Estimated by a model fitted to DFT

* TmN(100) on rhombohedral CuAlO<sub>2</sub>(01-12): surrogate r2SCAN+rVV10 work of separation 0.9 J m-2
* Pd<sub>7</sub>Se<sub>4</sub>(010) on SnO(001): surrogate r2SCAN+rVV10 (remark: this method failed a lab check: work of separation) work of separation 1.2 J m-2
* PtTe<sub>2</sub>(0001) on tetragonal HfO<sub>2</sub>(101): surrogate r2SCAN+rVV10 (remark: this method failed a lab check: work of separation) work of separation 0.4 J m-2
* CuTe(001) on CoSi(111): surrogate r2SCAN+rVV10 work of separation 1.4 J m-2
* PdSe<sub>2</sub>(001) on TiNiSn(100): surrogate r2SCAN+rVV10 work of separation 1.9 J m-2
* C2/m NbSb2(001) on I-42d SiO2(110): surrogate r2SCAN+rVV10 (remark: this method failed a lab check: work of separation) work of separation 1.9 J m-2
* Zr(0001) coating on FeB-type TiB(210): surrogate r2SCAN+rVV10 (remark: this method has passed no lab check, and failed one on pairs that react) work of separation 3.8 J m-2
* Rh(001) coating on scheelite-type PbWO<sub>4</sub>(101): surrogate r2SCAN+rVV10 (remark: this method failed a lab check: a work of adhesion's change between two substrates) work of separation 1.1 J m-2
* I4/mcm CuAl2(110) on P63/mmc Zr(10-10): surrogate r2SCAN+rVV10 work of separation 3.3 J m-2
* V<sub>3</sub>B<sub>4</sub>(001) on TaNi<sub>3</sub>(001): surrogate r2SCAN+rVV10 work of separation 4.9 J m-2
* P2/c ScNbO4(010) on P212121 Ag2GeO3(010): surrogate r2SCAN+rVV10 work of separation 1.4 J m-2
* ScRh<sub>3</sub>(110) on Ta<sub>2</sub>C(01-11): surrogate r2SCAN+rVV10 work of separation 4.9 J m-2